- Sc2RuCu (Fm-3m), (110) surface plane: ML-r²SCAN surface energy γ 1.58 J/m2
- MgB2H8 (C2): ML-r²SCAN formation enthalpy -0.20 eV atom⁻¹